Estimates, from a fitted model

Does anyone have the ML-estimated Debye temperature θ_D of PdSiTm [Pnma] handy?
It's 300 K. Does anyone have the ML-estimated Debye temperature θ_D of Co4LaSb12 handy?
It's 290 K. Does anyone have the ML-estimated Debye temperature θ_D of FeBPO [P4/nmm] handy?
It's 600 K. Does anyone have the ML-estimated Debye temperature θ_D of Ir2O15Rh15 handy?
It's 390 K. Does anyone have the ML-estimated Debye temperature θ_D of Re2Y handy?
It's 260 K. Does anyone have the ML-estimated Debye temperature θ_D of SbCPCl4O handy?
It's 130 K. Does anyone have the ML-estimated Debye temperature θ_D of Te0.45MoSe1.55 handy?
It's 240 K. Does anyone have the ML-estimated Debye temperature θ_D of Ga2I5P handy?
It's 150 K.